Machine-learning estimates for known or invented materials (not first-principles results).

[ML-HSE06 with spin–orbit coupling] Al₀.₈₇₅In₀.₁₂₅P/Ge₀.₉₃₇₅Si₀.₀₆₂₅ heterojunction on a (110) GaAs substrate (remark: this method failed a lab check): electron barrier from In₀.₁₂₅Al₀.₈₇₅P into Si₀.₀₆₂₅Ge₀.₉₃₇₅ = 0.13 eV
[ML-r2SCAN] MgNiIn₂ (P4̄, #81): modulus of rigidity (G) = 32.6 GPa
[an ML model of a dielectric-dependent hybrid with spin–orbit coupling] KTa0.5Nb0.5O3/Ca0.5Pb0.5Sn0.5Ti0.5O3 on SrTiO3(001) (remark: this method failed a lab check): hole barrier from KTa₀.₅Nb₀.₅O₃ into Ca₀.₅Pb₀.₅Sn₀.₅Ti₀.₅O₃ = -1.26 eV
[ML-r2SCAN] Ca₃Rh₂(SeO₃)₆ (P1̄, #2): electronic contribution to the dielectric constant = 3.94